This document contains no calculations or measurements, only machine-learned estimates of what each named method would give. Some random noise has been added.

Applied to an interstitial vanadium atom at the interface of Ge(110) with an overlayer of Zr5Ge3 (Mn5Si3 type) (remark: an idealized interface), estimated r2SCAN gives the interfacial segregation energy as -2.43 eV.
Applied to interstitial chlorine at the buried interface of NiSi2-covered Si(110) (remark: an idealized interface), estimated r2SCAN gives the energy of segregation (dopant at the optimal interface site minus dopant in the semiconductor) as about -2.20 eV.
For a system consisting of interstitial boron at the Si(110) face beneath a layer of NiAl (remark: an idealized interface), the estimated r2SCAN interface segregation energy (referenced to the dopant inside the semiconductor, negative if the best interface site attracts it) is about -2.7 eV.
Result for the nickel interstitial at the interface of Na on Ge(111) (remark: an idealized interface), estimated r2SCAN level, energy of segregation (dopant at the optimal interface site minus dopant in the semiconductor): -0.8 eV.
This section concerns a single vanadium interstitial located at the Si(111)/BaGe (relaxed from COD 2311050) boundary (remark: an idealized interface), whose segregation energy per atom (most stable interface position minus a position inside the semiconductor) in estimated r2SCAN is -1.5 eV.
According to estimated r2SCAN, the segregation energy per atom (most stable interface position minus a position inside the semiconductor) for a single niobium interstitial at the buried interface of Ni3Ge-covered Si(100) (remark: an idealized interface) equals -1.8 eV.
For reference, the estimated r2SCAN segregation energy (best interface site versus semiconductor bulk, negative values favour pile-up) for a substitutional gallium atom at the HfH2 (relaxed from COD 2310961)/Si(100) interface (remark: an idealized interface) is -1.3 eV.
Density functional theory with estimated r2SCAN puts the bulk-to-interface segregation energy for the Mg_Si substitutional defect at the Si(110) face beneath a layer of Os (remark: an idealized interface) at about -3.25 eV.
If you need the interface segregation energy (referenced to the dopant inside the semiconductor, negative if the best interface site attracts it) for a single nitrogen atom replacing Si at the Cu (fcc)/Si(110) interface (remark: an idealized interface), estimated r2SCAN gives -2.3 eV.
Turning to the sulfur interstitial at the boundary between Si(111) and a film of Yb (fcc) (remark: an idealized interface), the estimated r2SCAN interfacial segregation energy amounts to about -5.2 eV.
For the dopant segregation energy (positive if the dopant prefers the semiconductor interior to every interface site) of the Zr2Si (relaxed from COD 2310931)/SiGe(110) interface with one beryllium atom in place of a host Si atom (remark: an idealized interface), estimated r2SCAN yields -1.6 eV.
The estimated r2SCAN number for the best-site segregation energy of an extra oxygen atom between lattice sites at the plane of contact between TiCu2Al and Si(111) (remark: an idealized interface) is -0.4 eV.
The best-site segregation energy for molybdenum at an interstitial site at the plane of contact between Hf5Ge3 and Si(111) (remark: an idealized interface), according to estimated r2SCAN, is -2.73 eV.
System: substitutional indium on the Si site at an interface site in the TiN/Si(111) stack (remark: an idealized interface); functional: estimated r2SCAN; interfacial dopant segregation energy: -1.3 eV.
Result for a single vanadium interstitial at the interface of YSi on Ge(100) (remark: an idealized interface), estimated r2SCAN level, best-site segregation energy (interface minus semiconductor interior): -2.3 eV.
Method: estimated r2SCAN; property: segregation energy (final minus initial energy as the dopant leaves the semiconductor interior for the best interface site); structure: substitutional magnesium on the Si site at the plane of contact between TiGe2 and Si(111) (remark: an idealized interface); value: -2.51 eV.
The minimum segregation energy (interface minus semiconductor interior, at the most favourable site) for a single selenium atom replacing Si placed at the Er-on-Si(111) interface (remark: an idealized interface), according to estimated r2SCAN, is about -2.17 eV.
